1. monoclinic Cu2GeSe3 (010)/cubic BaSnO3 (100) interface: ML-r²SCAN+rVV10 with HSE06 band edges valence offset (film less substrate) 2.25 eV
2. Pnma CaSnO3(010) on F-43m CdS(110): ML-r²SCAN+rVV10 with HSE06 band edges valence offset (film less substrate) -1.48 eV
3. cubic CdS (110)/tetragonal SrS2 (112) interface: ML-r²SCAN+rVV10 with HSE06 band edges valence offset (film less substrate) -1.05 eV
4. NaCl-type KI (110)/tetragonal CuGaSe2 (101) interface: ML-r²SCAN+rVV10 with HSE06 band edges valence offset (film less substrate) -1.63 eV
5. monoclinic HfSe3 (001)/cubic La2O3 (110) interface: ML-r²SCAN+rVV10 with HSE06 band edges valence offset (film less substrate) 0.19 eV
6. tetragonal BaSe3 (101)/rhombohedral Al2O3 (0001) interface: ML-r²SCAN+rVV10 with HSE06 band edges valence offset (film less substrate) 2.33 eV
7. cubic RbCl (100)/cubic GeTe (110) interface: ML-r²SCAN+rVV10 with HSE06 band edges valence offset (film less substrate) -2.88 eV
8. Fm-3m PbS(100) on R-3c Al2O3(01-12): ML-r²SCAN+rVV10 with HSE06 band edges valence offset (film less substrate) 3.24 eV
9. R-3m CdCl2(0001) on F-43m BN(110): ML-r²SCAN+rVV10 with HSE06 band edges valence offset (film less substrate) -0.95 eV
10. P63/mmc Na3Sb(0001) on Pm-3m SrZrO3(100), fit 2: ML-r²SCAN+rVV10 with HSE06 band edges valence offset (film less substrate) 3.02 eV
11. cubic InSb (111)A/olivine-type BeAl2O4 (101) interface: ML-r²SCAN+rVV10 with HSE06 band edges valence offset (film less substrate) 4.12 eV
12. P-3m1 Ac2O3(0001) on Fm-3m BaS(100): ML-r²SCAN+rVV10 with HSE06 band edges valence offset (film less substrate) -0.74 eV
13. orthorhombic Bi2O2S (021)/m-LaVO4 (001) interface: ML-r²SCAN+rVV10 with HSE06 band edges valence offset (film less substrate) 2.57 eV
14. orthorhombic GeAsSe (001)/monoclinic HfZrO4 (001) [ferroelectric hafnia (100)] interface: ML-r²SCAN+rVV10 with HSE06 band edges valence offset (film less substrate) 1.79 eV
15. cubic Cs2SnCl6 (100)/triclinic Ca2V2O7 (101) interface: ML-r²SCAN+rVV10 with HSE06 band edges valence offset (film less substrate) 0.11 eV
16. P-4m2 InGaSb2(112) [zincblende (110)] on P-3m1 MgI2(0001): ML-r²SCAN+rVV10 with HSE06 band edges valence offset (film less substrate) 2.33 eV
17. cubic InSb (110)/B1 MgO (100) interface: ML-r²SCAN+rVV10 with HSE06 band edges valence offset (film less substrate) 1.99 eV
18. R-3m CaGa2As2(10-14) on Fd-3m Si(110), fit 3: ML-r²SCAN+rVV10 with HSE06 band edges valence offset (film less substrate) 0.96 eV
19. I4/mmm Ba2ZrO4(001) on I-42d CuInSe2(110): ML-r²SCAN+rVV10 with HSE06 band edges valence offset (film less substrate) -1.68 eV
20. cubic KHgF3 (110)/orthorhombic KCuO2 (010) interface: ML-r²SCAN+rVV10 with HSE06 band edges valence offset (film less substrate) -0.52 eV
21. rhombohedral CdCl2 (0001)/hexagonal MoTe2 (0001) interface: ML-r²SCAN+rVV10 with HSE06 band edges valence offset (film less substrate) -3.69 eV
22. orthorhombic PtF4 (010)/rhombohedral SrZrN2 (10-14) interface: ML-r²SCAN+rVV10 with HSE06 band edges valence offset (film less substrate) -1.69 eV
23. cubic SrO (100)/monoclinic Lu2WO6 (001) interface: ML-r²SCAN+rVV10 with HSE06 band edges valence offset (film less substrate) 0.67 eV
24. P63/mmc LiNbO2(0001) on I-4 Cu2ZnSnS4(001): ML-r²SCAN+rVV10 with HSE06 band edges valence offset (film less substrate) 0.51 eV